Calculated results with some random noise added

Calculations on the Zn–vacancy complex (Zn_Al–V_Al) in AlN with approximate HSE06 (remark: Zn_Al–v_Al can rearrange into a lower defect; v_Al can rearrange into a lower defect) yield a binding energy (energy released on pairing) for (Zn_Al-V_Al)⁻² formed from Zn_Al⁻¹ + V_Al⁻¹ of -0.45 eV. With approximate HSE06, we obtain for the Ga–Si complex (Ga_Si–Siᵢ) in Si (remark: Ga_Si–Si_i(+1) has rearranged away from the named sites) a binding energy (energy released on pairing) for (Ga_Si-Siᵢ)⁺¹ formed from Ga_Si⁻¹ + Siᵢ⁺² of 1.61 eV.